Predictions of a model fitted to DFT for real and hypothetical materials (not simulated directly):

crystal; theory; remark; n-type Schottky barrier height [eV]
TaB on top of 4H-SiC (000-1); ML-r2SCAN with HSE06 band edges; this method failed a lab check; 1.37